Estimates, from a fitted model

For each compound: ML-estimated room-temperature thermal conductivity [W/(m K)]; ML-estimated highest zone-center phonon frequency [meV]; ML-estimated enthalpy of formation [eV/atom]
Cd1 In4 S7: 2.19 43.6 -0.75
Cd0.9Ca0.1Se: 2.30 28.6 -0.84
PrB5.81C0.06 (Pm-3m, No. 221): 67 157 -0.49
Ba1 Ga1 K1 S3: 1.28 47.9 -1.67
Na1 P1 Se2: 1.50 49.5 -0.60
Bi2 Cl3 I6 K3: 0.276 26.8 -1.12
GaSiTe3: 1.06 62.5 -0.30
Zn0.8148Ba0.0252Be0.04Mg0.12Se: 2.55 48.8 -0.97
Zr1.12Co0.0392Ir0.9408Sb0.9: 7.3 28.3 -1.00
CsSe3: 0.61 32.1 -0.61
Cd1 Ga2 Se1 Te3: 1.48 28.5 -0.53
Pr3Ga5O12 garnet: 6.9 93.1 -2.86
Be2 O7 Pr2 Si1: 3.07 125 -3.48
Ni0.68Tl0.3La0.05In0.95O2: 2.76 76.2 -1.49
O6 Rb2 Te1 Zr1: 5.4 97.6 -2.33
Al1 Hf6 N9: 5.0 99.8 -1.79